Machine-learning estimates, not calculations

## HfO2 in Pca21, Mg on Hf's site next to Na on Hf's site
ML-predicted HSE06 results
pair binding energy ((Mg_Hf–Na_Hf) (q = -3) formed from Mg_Hf (q = -2) + Na_Hf (q = -1), positive means attraction): 0.45 eV